# Values estimated by a neural network for possibly hypothetical materials (not simulated directly)

[ML-r2SCAN shifted to the HSE06 gap] NaLa₂Sb₃O₁₁ (Pn3̄, #201): n(589 nm) = 2.0
[ML-DFT (r2SCAN)] Pd₆InSn (P4/mmm, #123): atomization energy per atom with SOC = 4.2 eV atom⁻¹
[ML-DFT (r2SCAN)] NbAlGe₂MoW (I4mm, #107) (remark: probably metallic, and in good metals electrons carry most of the heat): κL,min = 1.2 W/(m K)
[ML-DFT (r2SCAN)] Au2CdBi (P-6m2): shear wave velocity = 1.19 km/s